Machine-learning estimates:

crystal  space group  method  remark  estimated energy band gap [eV]
trigonal Tc2NiHg3O9  P-3m1, trigonal  ML-HSE  -  0.0
triclinic ZrPr3As2F7  P1, triclinic  ML-HSE  4f levels left out  1.1
orthorhombic SiGe3Te3SF8  Amm2, orthorhombic  ML-HSE  -  1.9
Pd2ScO4  C2/m  ML-HSE  -  0.0